ML estimates for possibly hypothetical materials

Calculations on ScAlTiO5 in Pbca with ML-r2SCAN meta-GGA yield a predicted volume deformation potential of the minimum direct band gap of -2.15 eV.
With ML-r2SCAN meta-GGA, we obtain for Ti2Ag5Si in Pbam an imaginary part of the interband dielectric function at 2 eV of 16.8.
Calculations on SrPd3Sn in P4mm with ML-r2SCAN meta-GGA yield a V/N of 21.8 Å³ per atom.
With ML-r2SCAN meta-GGA, we obtain for BaRh6Hf4 in P-6m2 a V/N of 18.5 Å³ per atom.
With ML-r2SCAN meta-GGA, we obtain for Sc3TiS2 in Fddd a Young's modulus (Y) of 143 GPa.
Calculations on Zr3Pt9In3Si2 in P-62m with ML-r2SCAN meta-GGA yield an imaginary part of the interband dielectric function at 3 eV of 16.4.
With ML-r2SCAN meta-GGA, we obtain for a neutral F vacancy in BaIn(GaO3)F2 in P6_3/m (F-rich regime) a net moment change of 0.96 μB.
With ML-r2SCAN+rVV10 shifted to the HSE06 gap, we obtain for TlSrBiTeO6 in F-43m a η_max of an ideal 0.5 μm thick solar cell (direct transitions only) of 1.8 %.
Calculations on La6Mg23C in Fm-3m with ML-r2SCAN meta-GGA yield a localised surface plasmon Q factor (−ε1/ε2) for 633 nm light of 0.69.
Calculations on Ba4SrY3Mg3Bi6As2 in Cmc2_1 with ML-r2SCAN+rVV10 and r2SCAN yield a second-order elastic constant C13 of 24 GPa.
Calculations on Bi3InS6 in R3m with ML-r2SCAN+SOC yield a r2SCAN band gap with spin-orbit coupling of 0.63 eV.
With ML-r2SCAN+U shifted to the HSE06 gap, we obtain for BaSn2MnF8 in P-1 a η_max of an ideal 0.5 μm thick solar cell (direct transitions only) of 0.0 %.